Rough figures, taken from calculations and perturbed at random.

The per-defect segregation energy that approximate r2SCAN (VASP, on a learned potential's structure, coarse mesh) assigns to a (10-13) grain boundary in Ru with C in hole 1 and S for its roomy atom is about -1.05 eV.
Approximate r2SCAN (Ansatz, on a learned potential's structure, mesh ang: 32) | a Σ9(114) boundary in copper with sulfur replacing the host atom at the tightly packed site | per-defect segregation energy | 0.4 eV
Our approximate r2SCAN (Ansatz, on a learned potential's structure, coarse mesh) estimate of the per-defect segregation energy for the H-doped W Σ3(111) grain boundary (interstitial site 1) is about -1.25 eV.
Here the per-defect segregation energy for a Σ5(210) grain boundary in Ir with S in hole 1 is given by approximate r2SCAN (Ansatz, on a learned potential's structure, mesh ang: 32) as about -1.29 eV.
Method: approximate r²SCAN; property: per-defect segregation energy; structure: a (11-23) grain boundary in Ru, second form, with S in hole 1; value: about -2.91 eV.
In this work, the per-defect segregation energy for a (10-11) grain boundary in Ru with its roomy atom taken out, in a 2-fold cell at the approximate r2SCAN (Ansatz, relaxing) level is 0.10 eV.
Note that the approximate r2SCAN (VASP, on a learned potential's structure, cutoff ev: 450, mesh ang: 32, semicore: True) per-defect segregation energy for a (10-11) grain boundary in Ru with O at interstitial site 1, in a 2-fold supercell is -0.9 eV.
In the case of a Σ = 9 (114) CSL boundary in cobalt (second configuration) doped interstitially with C at both site 1 and site 3, the per-defect segregation energy from approximate r²SCAN is about -1.29 eV.
Our approximate r²SCAN estimate of the per-defect segregation energy for a Σ3(112) grain boundary in W with substitutional Si at the tight site (2-fold supercell) is about -0.55 eV.
Approximate LDA (VASP, on a learned potential's structure) | a Σ13(510) grain boundary in W with S in hole 3 and S for its tight atom, in a 2-fold cell | per-defect segregation energy | -1.7 eV
With the approximate r²SCAN functional, the per-defect segregation energy for a Σ3(112) grain boundary in Cu with O in hole 1 and O in hole 2 and O for its tight atom works out to about -0.9 eV.
The approximate r2SCAN (VASP, on a learned potential's structure, coarse mesh, spin orbit: True) data give the per-defect segregation energy for a Σ11(332) grain boundary in Ir with substitutional Cl at both the loose and tight sites as about -2.6 eV.
In the approximate r2SCAN (VASP, on a learned potential's structure, cutoff ev: 450, mesh ang: 32, semicore: True) description of a Σ3(111) grain boundary in Mo with C in hole 1, in a 2-fold cell, the per-defect segregation energy is -2.38 eV.
The per-defect segregation energy obtained with approximate r²SCAN for a Σ3(110) twist grain boundary in Mo with O substituted at the loose site is -0.91 eV.
For the Cu Σ11(113) grain boundary with O at interstitial site 1 and C substituted at the loose site, the approximate r2SCAN (VASP, on a learned potential's structure, coarse mesh) per-defect segregation energy is about -1.1 eV.
Going by approximate LDA (Quantum ESPRESSO, on a learned potential's structure), the per-defect segregation energy for a (10-14) grain boundary in Ru with O in hole 1 should be about -2.4 eV.
